Surrogate-model predictions

Within estimated r²SCAN+rVV10, Fm-3m ErAs(100) on Fm-3m Li3Sb(100) (remark: this method failed a lab check: work of separation) is found to have an ideal work of separation of 0.91 J m⁻². Within estimated r²SCAN+rVV10, rock-salt LiF(100) covered by HfO₂(001) [Pbca] is found to have an ideal work of separation of 0.76 J m⁻². cubic Pd₁₆S₇(110) covered by orthorhombic Cu₂SnTe₃(010) was studied in estimated r²SCAN+rVV10, where its ideal work of separation equals 1.56 J m⁻². orthorhombic RuAs₂(010) covered by hexagonal AlB₂(0001) was studied in estimated r²SCAN+rVV10 (remark: this method failed a lab check: work of separation), where its ideal work of separation equals 2.49 J m⁻². cubic ScPtSb(110) covered by rhombohedral LaCuO₃(101̄4) was studied in estimated r²SCAN+rVV10 (remark: this method failed a lab check: work of separation), where its ideal work of separation equals 3 J m⁻². Within estimated r²SCAN+rVV10, tetragonal V₅Si₃(101) covered by L12 VIr₃(111) is found to have an ideal work of separation of 5.21 J m⁻². Within estimated r²SCAN+rVV10, Heusler Co₂FeSi(110) covered by L12 VRh₃(100) is found to have an ideal work of separation of 5.04 J m⁻². cubic BaF₂(110) covered by zinc-blende ZnTe(110) was studied in estimated r²SCAN+rVV10, where its ideal work of separation equals 0.57 J m⁻². Within estimated r²SCAN+rVV10, cubic ZrRh₃(100) covered by Pu2C3-type Y₂C₃(100) is found to have an ideal work of separation of 3.37 J m⁻². Within estimated r²SCAN+rVV10, trigonal MgAl₂C₂(0001) covered by rock-salt TbAs(100) (remark: this method failed a lab check: work of separation) is found to have an ideal work of separation of 1.02 J m⁻². Within estimated r²SCAN+rVV10, Sc(0001) on NbN(001) (rock salt structure) (remark: this method has passed no lab check, and failed one on pairs that react) is found to have an ideal work of separation of 3.19 J m⁻². P-3m1 MgO2H2(0001) on Cmcm KCuO2(110) was studied in estimated r²SCAN+rVV10, where its ideal work of separation equals 0.51 J m⁻².